At the ML-DFT (r2SCAN) level, crystalline Ta3HfC4 on amorphous HfO2 (remark: a learned potential made the glass; this method failed a lab check) shows an effective work function (EWF) of 3.88 eV. According to ML-hybrid DFT (HSE06), a copper-on-gadolinium antisite (CuGd) in Gd<sub>3</sub>CuSiS<sub>7</sub> [#173] (remark: further charges may be stable) has a (+/0) thermodynamic transition level above the valence band edge of 0.07 eV. According to ML-r²SCAN+rVV10, Pt(001) on Mo5Si3(101) (W5Si3 structure) (remark: this method failed a lab check) has an interfacial cleavage energy of 4.96 J/m². At the ML-DFT (r2SCAN) level, Mo<sub>83</sub>B<sub>17</sub> glass (remark: a learned potential made the glass) shows a formation energy of 0.16 eV/atom. According to ML-DFT (r2SCAN), amorphous Sn48W20Al19Ba13 oxide (remark: a learned potential made the glass) has a static dielectric constant of 12.6. At the ML-r²SCAN+U+rVV10 level, the (0 2 1) CuCrO<sub>4</sub> surface [#62] shows a VBM depth below vacuum of 8.04 eV. At the ML-r²SCAN+rVV10 level, Rb<sub>2</sub>PaI<sub>2</sub>Br<sub>4</sub> [#139] shows a conduction-band effective mass of 11.3 m0. According to ML-hybrid DFT (HSE06), Li on Cd's site in MgCdGe2As4 [I-4] (remark: further charges may be stable) has a (0/−) thermodynamic transition level above the valence band edge of 0.01 eV.